Estimated by a model fitted to DFT

[ML-r2SCAN+rVV10] orthorhombic Pb2OClF (010) with a cubic NaCl (100) overlayer: interface separation energy = 0.28 J/m2
[ML-r2SCAN+rVV10] Pm-3m TbHg(110) on F-43m TiCoSb(110) (remark: this method failed a lab check: work of separation): interface separation energy = 2.44 J/m2
[ML-r2SCAN+rVV10] P63/mmc Pr(0001) on Im-3m Fe(110): interface separation energy = 3.17 J/m2
[ML-r2SCAN+rVV10] tetragonal Zr3Ge (100) with an orthorhombic YSi (111) overlayer: interface separation energy = 2.47 J/m2
[ML-r2SCAN+rVV10] tetragonal GeO2 (100) with a tetragonal HfH2 (112) overlayer (remark: this method failed a lab check: work of separation): interface separation energy = 2.37 J/m2
[ML-r2SCAN+rVV10] P63mc KSnAs(10-10) on Pm-3m CsBr(110): interface separation energy = 0.29 J/m2
[ML-r2SCAN+rVV10] orthorhombic BiTi8O7 (010) with a cubic LiGa (100) overlayer: interface separation energy = 1.29 J/m2
[ML-r2SCAN+rVV10] orthorhombic P (010) with a cubic ZrOS (110) overlayer: interface separation energy = 0.3 J/m2
[ML-r2SCAN+rVV10] tetragonal Ba2ZnN2 (001) with a cubic CuS2 (100) overlayer (remark: this method failed a lab check: work of separation): interface separation energy = 1.04 J/m2
[ML-r2SCAN+rVV10] rhombohedral CdCN2 (01-12) with a hexagonal Er (10-10) overlayer (remark: this method failed a lab check: work of separation): interface separation energy = 2.54 J/m2
[ML-r2SCAN+rVV10] cubic YPd3 (110) with a cubic Pd3Sn (100) overlayer: interface separation energy = 3.11 J/m2
[ML-r2SCAN+rVV10] Al(111) on MgWO4(010) (wolframite structure) (remark: this method failed a lab check: a work of adhesion's change between two substrates): work of interfacial separation per unit area = 0.64 J/m2